Estimated by a model fitted to DFT

| Compound | Functional | Remark | Work of separation [J/m²] |
|---|---|---|---|
| I4/mcm Zr2Si(101) on Pmmn TaNi3(010) | ML-estimated r2SCAN+rVV10 | - | 4.5 |
| Zr3Te(101)/Sc3InN(111) stack | ML-estimated r2SCAN+rVV10 | - | 2.4 |
| Pd(001)/BiOCl(001) interface | ML-estimated r2SCAN+rVV10 | this method failed a lab check: a work of adhesion's change between two substrates | 0.7 |
| CuS2(110)/MgAl2O4(110) stack | ML-estimated r2SCAN+rVV10 | this method failed a lab check: work of separation | 1.1 |
| Sc2C(0001)/InAs(110) stack | ML-estimated r2SCAN+rVV10 | this method failed a lab check: work of separation | 2.2 |
| Li(110)/YTaO4(010) interface | ML-estimated r2SCAN+rVV10 | this method failed a lab check: a work of adhesion's change between two substrates | 1.2 |
| RhTe(10-10)/CuInS2(110) stack | ML-estimated r2SCAN+rVV10 | this method failed a lab check: work of separation | 0.8 |
| HoNiSb(110)/t-ZrO2(100) stack | ML-estimated r2SCAN+rVV10 | - | 1.4 |
| Na(110)/MoC(10−11) interface | ML-estimated r2SCAN+rVV10 | this method has passed no lab check, and failed one on pairs that react | 1.3 |
| Sn(100)/MgGa2O4(001) interface | ML-estimated r2SCAN+rVV10 | this method failed a lab check: a work of adhesion's change between two substrates | 0.4 |
| ZrGe(001)/Ti2O(01-11) stack | ML-estimated r2SCAN+rVV10 | - | 2.6 |
| Fm-3m Rh(111) on F-43m ZnS(110) | ML-estimated r2SCAN+rVV10 | this method failed a lab check: work of separation | 1.8 |
| Li(110) on RhSi(110) (FeSi structure) | ML-estimated r2SCAN+rVV10 | this method has passed no lab check, and failed one on pairs that react | 2.4 |
| RbBr(100)/BiOCl(001) stack | ML-estimated r2SCAN+rVV10 | - | 0.2 |
| Fm-3m ZrO2(111) on R-3c GaF3(11-20) | ML-estimated r2SCAN+rVV10 | - | 1.2 |
| FePt(100)/cubic PbTiO3(110) stack | ML-estimated r2SCAN+rVV10 | this method failed a lab check: work of separation | 1.7 |
| Sn(100)/Sn-terminated SrSnO3(010) interface | ML-estimated r2SCAN+rVV10 | this method failed a lab check: a work of adhesion's change between two substrates | 1.1 |
| V3S(100)/PdSi(111) stack | ML-estimated r2SCAN+rVV10 | - | 3 |
| P-3m1 Ta2C(0001) on I4/mmm ZrAl3(001) | ML-estimated r2SCAN+rVV10 | - | 4.3 |
| SrZnF4(112)/LuTaO4(010) stack | ML-estimated r2SCAN+rVV10 | - | 1.5 |
| Fm-3m LaSb(100) on P3121 Te(10-10) | ML-estimated r2SCAN+rVV10 | this method failed a lab check: work of separation | 0.7 |
| ScB12(110)/YZn(100) stack | ML-estimated r2SCAN+rVV10 | - | 4.1 |
| Mo5Ge3(110)/Rb3AuO(110) stack | ML-estimated r2SCAN+rVV10 | this method failed a lab check: work of separation | 0.9 |
| WP2(111)/CuPN2(100) stack | ML-estimated r2SCAN+rVV10 | this method failed a lab check: work of separation | 2.4 |
| Pd7Se2(001)/Pt2Ge(10-10) stack | ML-estimated r2SCAN+rVV10 | - | 2.6 |
| NdPdBi(100)/Li2Te(110) stack | ML-estimated r2SCAN+rVV10 | - | 0.7 |
| VB(010)/SnO2(101) stack | ML-estimated r2SCAN+rVV10 | this method failed a lab check: work of separation | 3.7 |
| Fm-3m ScB12(110) on Pm-3m YMg(110) | ML-estimated r2SCAN+rVV10 | - | 4 |
| Fm-3m Co(111) on P21/m PbTi3O7(100) | ML-estimated r2SCAN+rVV10 | this method failed a lab check: work of separation | 0.8 |
| Pt2Si(112)/ErAs(100) stack | ML-estimated r2SCAN+rVV10 | - | 2 |
| Fm-3m ScN(100) on R-3c TeO3(01-12) | ML-estimated r2SCAN+rVV10 | - | 2.2 |
| Zr(10-10)/Fe2B(001) stack | ML-estimated r2SCAN+rVV10 | - | 4.2 |